Ca3Mg3In6Au4 in P3 by ML-r2SCAN → Drude plasma energy ħΩ_p 4.28 eV
AgAlSn3 in C2/m by ML-r2SCAN → Drude plasma energy ħΩ_p 5.57 eV
Lu6Ni6Bi17 in I-43m by ML-r2SCAN → Drude plasma energy ħΩ_p 2.32 eV
TiNbPt2 in Cmmm by ML-r2SCAN → Drude plasma energy ħΩ_p 5.73 eV
La2Cu4SnMg3 in P-4m2 by ML-r2SCAN → Drude plasma energy ħΩ_p 3.81 eV
Ba3AlSi3 in C2/m by ML-r2SCAN → Drude plasma energy ħΩ_p 1.33 eV
Sr3Li6Mn5Co6Sn3Ge4 in P3 by ML-r2SCAN → Drude plasma energy ħΩ_p 1.98 eV
SrGeO in P4/nmm by ML-r2SCAN → Drude plasma energy ħΩ_p 4.39 eV
MnFe3N4 in P-43m by ML-r2SCAN → Drude plasma energy ħΩ_p 1.81 eV
BaRu2O5 in P3m1 by ML-r2SCAN → Drude plasma energy ħΩ_p 1.49 eV
CrCoN2 in Pmc21 by ML-r2SCAN → Drude plasma energy ħΩ_p 1.64 eV
Hf3Si2Au in P4mm by ML-r2SCAN → Drude plasma energy ħΩ_p 3.76 eV
InGe3Te4 in R-3m by ML-r2SCAN+rVV10 → Drude plasma energy ħΩ_p 3.49 eV
CaMg3Ga8Ag2Rh in P-3m1 by ML-r2SCAN → Drude plasma energy ħΩ_p 4.89 eV
Ag14HgSb in Amm2 by ML-r2SCAN → Drude plasma energy ħΩ_p 5.27 eV
V2Be in I4/mcm by ML-r2SCAN → unscreened plasma frequency ω_p from the r²SCAN functional 3.44 eV
Ca6Mg3Ge in P21/m by ML-r2SCAN → Drude plasma energy ħΩ_p 2.09 eV
Pd4Ag2ZnIn in R-3m by ML-r2SCAN → Drude plasma energy ħΩ_p 6.42 eV
Hf5Sc3Mn2Al8Ru4 in P4/mmm by ML-r2SCAN → Drude plasma energy ħΩ_p 2.10 eV
NaCl-type palladium monocarbide by ML-r2SCAN → Drude plasma energy ħΩ_p 7.42 eV
YZrPd2 in P4/mmm by ML-r2SCAN → Drude plasma energy ħΩ_p 5.05 eV
Ca4ScRu2 in R-3m by ML-r2SCAN → Drude plasma energy ħΩ_p 2.62 eV
V2RhPd2 in I4/mmm by ML-r2SCAN → Drude plasma energy ħΩ_p 3.99 eV
Sc2AgZn in Fm-3m by ML-r2SCAN → Drude plasma energy ħΩ_p 4.68 eV